A fitted model's guesses for materials that may not exist (not first-principles results):

## a-Si0.61Ba0.39O0.788N0.548
ML-r²SCAN+rVV10 results
remark: a learned potential made the glass
mass density (ρ): 4.1 g cm⁻³

## a-Ge50Sb18S20Se12
ML-r²SCAN+rVV10 results
remark: a learned potential made the glass
mass density (ρ): 4.8 g cm⁻³

## amorphous 24.2B2O3-43.5HfO2-19.9TiO2-12.4SiO2 (mol%)
ML-r²SCAN+rVV10 results
remark: a learned potential made the glass
mass density (ρ): 5.1 g cm⁻³

## amorphous Si77La17Sr6 oxide
ML-r²SCAN+rVV10 results
remark: a learned potential made the glass
mass density (ρ): 3.2 g cm⁻³